Predictions of a model fitted to DFT for real and hypothetical materials (not calculations)

At the ML-r2SCAN+rVV10 level, Ag5Cl8 (C2/m) shows a bulk modulus B of 26 GPa.
At the ML-r2SCAN+rVV10 with HSE06 band edges level, ML GaS in contact with Zn (10-10) (remark: this method failed a lab check) shows an n-type Schottky barrier height of 0.7 eV.